Surrogate-model predictions for possibly hypothetical materials (not simulated directly)

Q: What does ML-r2SCAN+rVV10 give for the Pnnm RuP₂(010)/Fd-3m MgIn₂S₄(100) interface (remark: this method failed a lab check)?
A: The work of separation is 1.13 J/m².

Task: estimate the ML-HSE06 result for the Ndᵢ defect in neodymium copper telluride NdCuTe₂ in #14 (remark: further charges may be stable; 4f levels left out).
Answer: transition level above valence band (+1/0) 1.05 eV

Task: estimate the ML-r2SCAN+rVV10 result for the bismuth zinc selenide Bi₂ZnSe₄ in #227.
Answer: shear modulus 18.0 GPa

Q: What does ML-r2SCAN give for TaMnNi₁₄ intermetallic in #123?
A: The shear modulus is 94 GPa.